Estimated by a model fitted to DFT

- PdS(001) [P4_2/m]/SnTe(100) [Fm-3m] interface: ML-r2SCAN+rVV10 work of separation 1.01 J/m²
- Ta2Se3(10-1) [P2_1/m]/GeAsSe(001) [Pnna] interface: ML-r2SCAN+rVV10 (remark: this method failed a lab check: work of separation) work of separation 0.28 J/m²
- WC(10-10) [P-6m2]/LaLuO3(100) [Pnma] interface: ML-r2SCAN+rVV10 (remark: this method failed a lab check: work of separation) work of separation 1.79 J/m²
- FePt(100) [P4/mmm]/AlP(110) [F-43m] interface: ML-r2SCAN+rVV10 (remark: this method failed a lab check: work of separation) work of separation 2.42 J/m²
- CaWO4(112) [I4_1/a]/K2PtS2(001) [Immm] interface: ML-r2SCAN+rVV10 work of separation 0.36 J/m²
- CuAu(001) [P4/mmm]/Mo2N(001) [I4_1/amd] interface: ML-r2SCAN+rVV10 work of separation 3.73 J/m²
- TiSi(110) [Pnma]/Cr2AlC(0001) [P6_3/mmc] interface: ML-r2SCAN+rVV10 work of separation 4.26 J/m²
- Fm-3m Cu(111) on R-3m Sr2NBr(0001): ML-r2SCAN+rVV10 (remark: this method failed a lab check: work of separation) work of separation 0.4 J/m²
- LaMg2(111) [Fd-3m]/MgF2(101) [P4_2/mnm] interface: ML-r2SCAN+rVV10 (remark: this method failed a lab check: work of separation) work of separation 0.7 J/m²
- Fe4N(100) [Pm-3m]/Ti2O(01-11) [P-3m1] interface: ML-r2SCAN+rVV10 work of separation 3.92 J/m²
- Cr2AlC(0001) [P6_3/mmc]/Ni3C(01-12) [R-3c] interface: ML-r2SCAN+rVV10 work of separation 4.94 J/m²
- AgScO2(0001) [R-3m]/Ca2SnO4(010) [Pbam] interface: ML-r2SCAN+rVV10 work of separation 2.07 J/m²
- Zr(0001) [P6_3/mmc]/Mg4Nb2O9(0001) [P-3c1] interface: ML-r2SCAN+rVV10 (remark: this method failed a lab check: work of separation) work of separation 1.45 J/m²
- Nb2B3(010) [Cmcm]/CoPt(001) [P4/mmm] interface: ML-r2SCAN+rVV10 work of separation 4.38 J/m²
- Pm-3m VTc(110) on Fm-3m TiN(100): ML-r2SCAN+rVV10 work of separation 2.59 J/m²
- WN(0001) [P-6m2]/YCu5(11-21) [P6/mmm] interface: ML-r2SCAN+rVV10 work of separation 4.45 J/m²
- Ba2NF(10-14) [R-3m]/Sr2ZnN2(001) [I4/mmm] interface: ML-r2SCAN+rVV10 work of separation 1.15 J/m²
- CuSe2(010) [Pnnm]/MoO2(001) [P4_2/mnm] interface: ML-r2SCAN+rVV10 work of separation 0.96 J/m²
- TiB2(10-12) [P6/mmm]/CuRhO2(01-12) [R-3m] interface: ML-r2SCAN+rVV10 (remark: this method failed a lab check: work of separation) work of separation 3.53 J/m²
- Fm-3m Co2MnSi(111) on Fm-3m KH(100): ML-r2SCAN+rVV10 (remark: this method failed a lab check: work of separation) work of separation 1.13 J/m²
- HfMo2(100) [Fd-3m]/Sr3Ti2O7(001) [I4/mmm] interface: ML-r2SCAN+rVV10 (remark: this method failed a lab check: work of separation) work of separation 2.44 J/m²
- RuB2(110) [Pmmn]/Bi2S3(100) [Pnma] interface: ML-r2SCAN+rVV10 (remark: this method failed a lab check: work of separation) work of separation 1.09 J/m²
- Nb(110) [Im-3m]/ZrGe2(010) [Cmcm] interface: ML-r2SCAN+rVV10 work of separation 4.47 J/m²
- Ni3Sn4(100) [C2/m]/CoB(210) [Pnma] interface: ML-r2SCAN+rVV10 work of separation 3.09 J/m²
- Ti(0001) on Li2SiO3(100) (lithium metasilicate structure): ML-r2SCAN+rVV10 (remark: this method failed a lab check: a work of adhesion's change between two substrates) work of separation 1 J/m²
- Pd(111) in contact with rutile-structured SiO2(110): ML-r2SCAN+rVV10 (remark: this method failed a lab check: a work of adhesion's change between two substrates) work of separation 0.92 J/m²
- Sc(0001) on TiB(101) (FeB structure): ML-r2SCAN+rVV10 (remark: this method has passed no lab check, and failed one on pairs that react) work of separation 3.9 J/m²
- Al2O3(01-12) [R-3c]/DyCl3(010) [Cmcm] interface: ML-r2SCAN+rVV10 work of separation 0.42 J/m²
- Nb3Te4(10-10) [P6_3/m]/AgYTe2(001) [P-42_1m] interface: ML-r2SCAN+rVV10 (remark: this method failed a lab check: work of separation) work of separation 0.68 J/m²
- P-3m1 Sb2Te(0001) on P4/nmm CuMnAs(100): ML-r2SCAN+rVV10 work of separation 1.11 J/m²
- Cmcm TaB(001) on Pm-3m TbZn(111): ML-r2SCAN+rVV10 work of separation 3.36 J/m²
- P-3m1 AgScSe2(0001) on Pmn21 Cu2CdSiSe4(010): ML-r2SCAN+rVV10 work of separation 0.75 J/m²